## GaP/InP on InP(001)
ML-HSE06 + SOC results
remark: this method failed a lab check
conduction band offset of InP with respect to GaP: -0.01 eV

## amorphous SiO2/HfO2 with an oxide layer of U, at 10.9×10¹⁴ cations/cm²
ML-r²SCAN results
remark: a learned potential made the glass; this method failed a lab check; the HfO2 is largely crystalline
V$_t$ shift: -0.257 V

## amorphous TiCaHfO$_x$ (Ti:Ca:Hf = 43:42:15)
ML-r2SCAN with HSE06's shift results
remark: a learned potential made the glass; this method failed a lab check
predicted E$_g$ (Tauc): 4.54 eV

## monolayer arsenene on Au(111)
ML-r2SCAN+rVV10 with HSE06 band edges results
remark: this method failed a lab check
Schottky barrier to the conduction band: 0.71 eV

## film of Ag(111) on NaYS$_2$(0001)
ML-r2SCAN+rVV10 results
remark: this method failed a lab check
ideal work of separation (W$_{sep}$): 0.41 J/m²

## IrNb$_7$B$_8$ (space group Pmmn), (001) slab
ML-r²SCAN results
OH adsorption energy (r2SCAN): -0.54 eV

## amorphous SiBAlO$_x$ (Si:B:Al = 42:41:17)
ML-r2SCAN+rVV10 results
remark: a learned potential made the glass
density: 2.12 g cm⁻³

## CdTe (space group P6422), interstitial H, in the growth that favours it most
ML-r2SCAN+rVV10 with HSE06 band edges results
remark: further charges may be stable
formation energy (E$_F$ = E$_g$/2): 1.47 eV